Surrogate-model predictions

InGaZnO4 (P2/m), Ge on In's site next to interstitial Cr, an ordered alloy / surrogate HSE06 hybrid DFT / Eb (Fermi energy at the valence band edge, positive = bound): -1.01 eV
ordered Hf0.5Zr0.5O2 (Pc), Br-Si pair (Br_O–Si_Zr), ordered arrangement of the alloy atoms / ML-estimated HSE06 hybrid DFT / Eb ((Br_O-Si_Zr)^+4 from Br_O^+3 + Si_Zr^+1, positive = bound): 0.95 eV
3C-SiC (F-43m), C on Si's site next to Zn on C's site / surrogate HSE06 hybrid DFT / Eb ((C_Si-Zn_C)^0 from C_Si^0 + Zn_C^0, positive = bound): 2.15 eV
bixbyite In2O3, Fe-P pair (Fe_In–P_O) / surrogate HSE06 hybrid DFT / Eb ((Fe_In-P_O)^+4 from Fe_In^0 + P_O^+4, positive = bound): 2.26 eV
sinoite (Si2N2O), Cl-O pair (Cl_N–O_i) / ML-HSE06 hybrid DFT / Eb (neutral pair from neutral constituents, positive = bound): 5.36 eV
2H-MoS2 (P63/mmc), Si on Mo's site next to a vacancy of Mo / ML-predicted HSE06 hybrid DFT / Eb ((Si_Mo-v_Mo)^0 from Si_Mo^0 + v_Mo^0, positive = bound): 1.18 eV
wurtzite GaN, Y-Li pair (Y_Ga–Li_i) / ML-estimated HSE06 hybrid DFT / Eb (neutral pair from neutral constituents, positive = bound): 0.11 eV
baddeleyite-type HfO2, Ca-Ni pair (Ca_Hf–Ni_i) / ML-HSE06 hybrid DFT / Eb ((Ca_Hf-Ni_i)^-2 from Ca_Hf^-2 + Ni_i^0, positive = bound): 0.46 eV
monoclinic Ga2O3, Ge-La pair (Ge_Ga–La_Ga) / ML-estimated HSE06 hybrid DFT / Eb ((Ge_Ga-La_Ga)^+1 from Ge_Ga^+1 + La_Ga^0, positive = bound): 0.09 eV
C (Fd-3m), N on C's site next to interstitial N / surrogate HSE06 hybrid DFT / Eb ((N_C-N_i)^-1 from N_C^0 + N_i^-1, positive = bound): 2.66 eV
wurtzite ZnO, C-Zn pair (C_O–Zn_i) / ML-estimated HSE06 hybrid DFT / Eb (Fermi energy at the conduction band edge, positive = bound): 2.17 eV
α-Al2O3, As-Hf pair (As_O–Hf_Al) / ML-predicted HSE06 hybrid DFT / Eb ((As_O-Hf_Al)^-2 from As_O^-1 + Hf_Al^-1, positive = bound): 0.68 eV
diamond cubic Si (Fd-3m), Ga-N pair (Ga_Si–N_i) / surrogate HSE06 hybrid DFT / Eb ((Ga_Si-N_i)^0 from Ga_Si^-1 + N_i^+1, positive = bound): 0.93 eV
cubic CaF2, F-Li pair (F_i–Li_i) / ML-estimated HSE06 hybrid DFT / Eb (neutral pair from neutral constituents, positive = bound): 7.89 eV
h-BN (P6_3/mmc), Nb-K pair (Nb_B–K_i) / ML-predicted HSE06 hybrid DFT / Eb (neutral pair from neutral constituents, positive = bound): 2.54 eV
monoclinic ZrO2 (P2_1/c), Ge-Si pair (Ge_Zr–Si_O) / estimated HSE06 hybrid DFT / Eb (neutral pair from neutral constituents, positive = bound): 2.3 eV